Estimates, from a fitted model

Columns: ML-estimated band gap [eV]; ML-estimated volume per atom [Å³]; ML-estimated Debye temperature θ_D [K]
BaSi0.7Ge0.3S3: 3.28 26 245
Tl3As0.9Zr0.1Se3: 1.32 29 106
Sm2VO4(PO4): 3.81 13.1 428
Ba2CdN2: 1.17 24 222
HfTl2ZnSe4: 1.44 26 156
LaGeNO2: 3.69 14.7 417
Y3ZrCuSi2Te8: 0.60 28 214
P4/nmm LaMgPO: 2.10 19.1 406